Learned estimates of DFT results for possibly hypothetical materials (not first-principles results)

ML-r2SCAN predicts that SrSm2O4 [Fd-3m] has a static k value of 14.0.
ML-r2SCAN predicts that the ScAl3O6 (100) surface [Pna21] has an IP of 6.45 eV.
ML-HSE06 gives Ni on In's site in In(SeO3)(OH) [P-1] (remark: further charges may be stable) a (0/-) level relative to the valence band maximum of 1.08 eV.
ML-r²SCAN+rVV10 gives the Ra–As antisite pair in Ra2As [P-3m1] (charge: 0) a total energy change on exchanging the positions of two nearby atoms of 4.09 eV.
ML-r2SCAN gives the (201) surface of Ba2CuTeO6 [C2/m] an IP of 4.36 eV.
ML-PBEsol gives La2Y2Ru [C2/m] a predicted band gap Eg of 0.00 eV.
ML-r2SCAN predicts that AgTe2 [Pa-3] has a ΔEf of -0.04 eV atom⁻¹.
ML-r2SCAN predicts that a neutral H monovacancy in C12H26N2O10 [P-1] (H-rich) has a defect formation enthalpy ΔHf of 1.94 eV.
ML-r2SCAN gives (NO2)8NbSb7F48 [Immm] an effective mass of electrons of 17.6 m₀.
ML-r²SCAN+rVV10 with HSE06 band edges gives ML PbI2 in contact with In(001) (remark: this method failed a lab check) an n-type SBH of -0.20 eV.
ML-r²SCAN+rVV10 gives D03-ordered Fe3Al(110) covered by hexagonal WN(0001) (remark: this method failed a lab check) a W_sep of 5.93 J/m^2.
ML-r²SCAN+U predicts that LaCr7O12 [C2/m] has a predicted band gap Eg of 2.23 eV.
ML-r²SCAN+rVV10 gives the YF3(001)–Cu3Au(111) interface (remark: this method failed a lab check) a W_sep of 0.59 J/m^2.
ML-r2SCAN gives Li2BeZnAs2 [I-42d] a ΔEf of -0.57 eV atom⁻¹.
ML-HSE06 gives Hg3MgBr8 [R-3m] a predicted band gap Eg of 2.85 eV.
ML-r²SCAN with HSE06 band edges gives Re deposited on Si(001) (remark: this method failed a lab check) an n-type SBH of 0.52 eV.
ML-r²SCAN+rVV10 gives amorphous germanium silicon oxynitride (Si/(Ge+Si) = 0.08, N/(N+O) = 0.22) (remark: a learned potential made the glass) a density of 4.02 g/cm³.
ML-r²SCAN+rVV10 gives cubic Cs2PbCl6(111) covered by cubic ZnS(110) (remark: this method failed a lab check) a W_sep of 0.32 J/m^2.
ML-r²SCAN+rVV10 with HSE06 band edges predicts that R3c LiTaO3(11-20) on R-3 BaSnF6(11-20) has a valence band step from BaSnF6 to LiTaO3 of 2.85 eV.
ML-r²SCAN+rVV10 predicts that Pu2Th4CCl15 [P-6] has a G-modulus of 20.8 GPa.
ML-r²SCAN with HSE06 band edges gives Rb vacancy in RbKZnPb [Amm2] (in the growth that favours it most) (remark: further charges may be stable) a defect formation enthalpy with the Fermi energy at midgap of 0.63 eV.
an ML model of the study of adsorption in HSE06+D4 (starting from r²SCAN's structures) gives the (20-21) surface of Tb2AlC [P63/mmc] an energy change on carbon adsorption using the HSE06 hybrid functional with Grimme's D4 dispersion of 1.82 eV.
ML-r2SCAN predicts that Co0.69Mn0.13Ti0.12Mo0.06 metallic glass (remark: a learned potential made the glass; the modulus is about 15% above a fully relaxed glass's) has an elastic modulus of 150 GPa.
ML-HSE06+D3 gives RbYSeTe [R3m] a predicted band gap Eg of 2.16 eV.